Estimated by a model fitted to DFT

formula & method & remark & work of separation W$_{sep}$ [J/m^2] \\
\hline
CuZn (110) on a TiB (101) substrate & surrogate r²SCAN+rVV10 & this method has passed no lab check, and failed one on pairs that react & 3.02 \\
Ag (111) on a NiGe (210) substrate & surrogate r²SCAN+rVV10 & this method has passed no lab check, and failed one on pairs that react & 1.88 \\
rhombohedral Ti$_5$Al$_2$C$_3$ (0001) on top of cubic LaMg$_2$ (111) & surrogate r²SCAN+rVV10 & - & 2.73 \\
P63/mmc Ti2InN(0001) on Cmcm Pd3S(111) & surrogate r²SCAN+rVV10 & - & 4.73 \\
P63/mmc La(0001) on R-3m MgCN2(01-12) & surrogate r²SCAN+rVV10 & this method failed a lab check: work of separation & 0.83 \\
tetragonal W$_5$Si$_3$ (100) on top of β-TeO$_3$ (10$\bar{1}$1) & surrogate r²SCAN+rVV10 & this method failed a lab check: work of separation & 4.85 \\
fcc Ag (100) on top of tetragonal HgCdTe$_2$ (001) [zincblende (100)] & surrogate r²SCAN+rVV10 & this method failed a lab check: work of separation & 0.83 \\
hexagonal LaZn$_5$ (0001) on top of body-centered tetragonal In (001) & surrogate r²SCAN+rVV10 & - & 1.83 \\
oP$_{10}$-CrB$_4$ (101) on top of cubic Ge (100) & surrogate r²SCAN+rVV10 & this method failed a lab check: work of separation & 2.04 \\
P21/c Ba2TiO4(010) on Pmc21 AlGaN2(010) [wurtzite (10-10)] & surrogate r²SCAN+rVV10 & - & 1.15 \\
L12 NbRh$_3$ (100) on top of tetragonal CuInS$_2$ (110) & surrogate r²SCAN+rVV10 & this method failed a lab check: work of separation & 2.41 \\
antiperovskite Ti$_3$AlN (110) on top of orthorhombic P$_2$O$_5$ (100) & surrogate r²SCAN+rVV10 & this method failed a lab check: work of separation & 3.44 \\